About these data: all values are estimated by a machine-learned model of the named method and are neither calculated nor measured. Some random noise has been added.

Evaluating the pair binding energy for neutral pair from neutral constituents (isolated defects minus complex) for the platinum interstitial adjacent to the gold interstitial in rutile TiO2 with ML-estimated HSE06 gives 1.0 eV.
The entry for diamond cubic Si (Fd-3m) containing an interstitial Pt atom attached to a vacancy decorated with one Al on adjacent substitutional sites records the ML-estimated HSE06 trap binding energy (last interstitial only, all species neutral, positive if trapped) as 4.5 eV.
Entry for a film of Nb (110) on SrO-terminated SrTiO3 (001) with 10.5 atoms/nm² of Mg at the interface (remark: not checked against measurements): ML-estimated r2SCAN interfacial work of separation = 0.8 J/m^2.
For the Br–Sr complex (Br_Si–Sr_Ge) in zinc blende Si0.5Ge0.5 (F-43m, #216, ordered alloy), we find the ML-estimated HSE06 pairing energy for neutral defects (energy released on pairing) to be about 2.9 eV.
ML-estimated r2SCAN | Ga substituting for Si at the interface of SiGe (001) with an overlayer of CaGe (remark: an idealized interface) | bulk-to-interface segregation energy | about -0.9 eV
The ML-estimated HSE06 total cluster binding energy for a cluster of one Se and one Ge substituted next to a vacancy in elemental silicon (Si) (remark: all defects neutral) is 3.2 eV.
In the case of the Tl (0001)-on-OsB2 (110) interface carrying F at a coverage of 1.08 ML (remark: not checked against measurements), the work of separation (relaxed, with the impurity staying on whichever surface gives the lower energy) from ML-estimated r2SCAN is 0.38 J/m^2.
For a H–Sb defect pair (H(O)–Sb(O)) in fluorite ceric oxide, the ML-estimated HSE06 E_bind for neutral defects (positive means attraction) is 0.18 eV.
Using ML-estimated r2SCAN, we find that the interfacial work of separation for RuAl (110) bonded to SrHfO3 (001) with 7.4e14 Al atoms per square centimetre in between (remark: not checked against measurements) is 1.7 J/m^2.
In the ML-estimated HSE06 description of Br on Ge's site next to interstitial Mo in diamond-cubic Ge (Fd-3m), the complex binding energy (energy released on pairing) for neutral defects is 1.92 eV.
